Machine-learning estimates, not calculations

| formula | method | work of interfacial separation [J/m²] |
|---|---|---|
| orthorhombic CaTiO₃(100)/monoclinic ZrSe₃(001) interface | ML-r2SCAN+rVV10 | 0.38 |